Estimates from a network trained on simulations for possibly hypothetical materials (not calculations).

(112) CuGa$_{3}$P$_{2}$Se$_{2}$ surface (space group P$\bar{4}$m2), from the bulk band edges; ML-DFT-HSE06; ionisation energy 5.4 eV
BeSiAsP (space group I212121), (011) surface, from the bulk band edges; ML-DFT-r2SCAN; ionisation energy 5.0 eV
($\bar{1}$11) Cs$_{4}$MnS$_{8}$Sb$_{2}$ surface (space group P$\bar{1}$), from the bulk band edges; ML-r2SCAN+rVV10; ionisation energy 4.3 eV
(010) C$_{6}$H$_{6}$B$_{2}$O$_{4}$F$_{2}$ surface (space group Pbcm), from the bulk band edges; ML-r2SCAN+rVV10; ionisation energy 6.7 eV
TiSiPo3 (space group R-3), (10-10) surface, from the bulk band edges; ML-r2SCAN+rVV10; ionisation energy 4.7 eV
(101) Cl$_{10}$Pa$_{2}$S$_{8}$Te surface (space group C222$_{1}$), from the bulk band edges; ML-r2SCAN+rVV10; ionisation energy 6.7 eV
Bi2S3 (space group Pnma), (101) surface, from the bulk band edges; ML-r2SCAN+rVV10; ionisation energy 6.3 eV
(110) FeGeRuTi surface (space group F$\bar{4}$3m), from the bulk band edges; ML-DFT-r2SCAN; ionisation energy 4.0 eV
ZnB9N (space group R-3m), (01-18) surface, from the bulk band edges; ML-DFT-r2SCAN; ionisation energy 5.1 eV
(100) F$_{5}$La$_{3}$O$_{8}$Si$_{2}$Sr$_{2}$ surface (space group Pba2), from the bulk band edges; ML-DFT-HSE06; ionisation energy 7.1 eV
(101) Hf$_{2}$O$_{3}$ surface (space group Pnma), from the bulk band edges; ML-r2SCAN+U; ionisation energy 3.8 eV
(1$\bar{1}$1) Ag$_{10}$Be$_{5}$S$_{12}$Si$_{5}$Te$_{8}$ surface (space group P$\bar{1}$), from the bulk band edges; ML-DFT-r2SCAN; ionisation energy 5.5 eV
(201) Dy$_{5}$NO$_{2}$S$_{4}$ surface (space group C2/m), from the bulk band edges; ML-DFT-r2SCAN (remark: 4f levels left out); ionisation energy 5.4 eV
(01$\bar{1}$1) Lu$_{2}$MgO$_{4}$ surface (space group P$\bar{3}$), from the bulk band edges; ML-DFT-HSE06; ionisation energy 6.6 eV
(10$\bar{2}$) InK$_{4}$Se$_{9}$Tl surface (space group P2$_{1}$), from the bulk band edges; ML-r2SCAN+rVV10; ionisation energy 4.6 eV
(111) Ag$_{2}$Au$_{2}$P$_{2}$Te$_{6}$ surface (space group C2/m), from the bulk band edges; ML-r2SCAN+rVV10; ionisation energy 5.1 eV
(001) O$_{22}$Re$_{2}$W$_{5}$ surface (space group P$\bar{1}$), from the bulk band edges; ML-r2SCAN+U; ionisation energy 8.6 eV
(20$\bar{2}$1) BeMoN$_{2}$ surface (space group P6$_{3}$mc), from the bulk band edges; ML-DFT-HSE06; ionisation energy 4.2 eV
Mg2Sb2S6 (space group P21/c), (001) surface, from the bulk band edges; ML-r2SCAN+rVV10; ionisation energy 5.7 eV
NaYTe2 (space group P63/mmc), (10-10) surface, from the bulk band edges; ML-r2SCAN+rVV10; ionisation energy 5.0 eV
(110) Ag$_{2}$F$_{6}$Ti surface (space group P4$_{2}$/mnm), from the bulk band edges; ML-DFT-r2SCAN; ionisation energy 7.2 eV
(111) CrF$_{6}$Sc surface (space group Fm$\bar{3}$m), from the bulk band edges; ML-DFT-HSE06; ionisation energy 10.2 eV
Zn2S3 (space group I41/amd), (100) surface, from the bulk band edges; ML-r2SCAN+rVV10; ionisation energy 5.7 eV
Zn2TeSeS2 (space group Cc), (010) surface, from the bulk band edges; ML-DFT-HSE06; ionisation energy 5.8 eV
(11$\bar{1}$) C$_{8}$H$_{6}$Br$_{2}$HgN$_{4}$ surface (space group P2$_{1}$/c), from the bulk band edges; ML-DFT-HSE06; ionisation energy 7.0 eV
(100) Ba$_{2}$CoO$_{6}$W surface (space group Fm$\bar{3}$m), from the bulk band edges; ML-r2SCAN+U; ionisation energy 3.5 eV
Sr3Ge2Y6O16 (space group P-1), (01-1) surface, from the bulk band edges; ML-DFT-HSE06; ionisation energy 6.4 eV
(100) InS$_{3}$Y surface (space group Pnma), from the bulk band edges; ML-DFT-r2SCAN; ionisation energy 6.4 eV
(310) AsCeSe$_{3}$ surface (space group P2$_{1}$/m), from the bulk band edges; ML-r2SCAN+rVV10; ionisation energy 4.9 eV
(110) Ga$_{5}$O$_{12}$Tl$_{3}$ surface (space group Cm), from the bulk band edges; ML-DFT-HSE06; ionisation energy 7.6 eV
Na3CoH5 (space group I4/mcm), (100) surface, from the bulk band edges; ML-DFT-HSE06; ionisation energy 3.9 eV
Dy4B2MoSe4S6 (space group P1), (1-10) surface, from the bulk band edges; ML-r2SCAN+rVV10 (remark: 4f levels left out); ionisation energy 5.3 eV